Rough figures, taken from calculations and perturbed at random.

In this work, the pairing energy for neutral defects (> 0 is attractive) for the aluminum-arsenic pair (Al_Ge–As_Ge) in germanium at the approximate DFT-HSE06 level is about 1.1 eV.
Entry for the Σ7 (0001) Ru twist grain boundary with V_Ru at both the roomy and the tight site: approximate DFT-r2SCAN grain boundary segregation energy per defect = about -1.17 eV.
Estimated φBp for AlAsO4 (01-12) (P3_121) contacted by Co2Si (001) (Pnma) (remark: this method failed a lab check: a barrier's change between two metals on one substrate) (approximate r2SCAN+rVV10 with HSE06 band edges): 4.4 eV.
The value we adopt for the approximate DFT-HSE06 (+/0) level's depth below the conduction band minimum of the arsenic-vacancy pair (As_Si–V_C) in 4H-silicon carbide is 0.98 eV.
